Estimates for ideal, clean interfaces

* AgMg(110) on ZrO2(001) (baddeleyite structure): surrogate r2SCAN+rVV10 (remark: this method failed a lab check: a work of adhesion's change between two substrates) work of separation 1.2 J/m²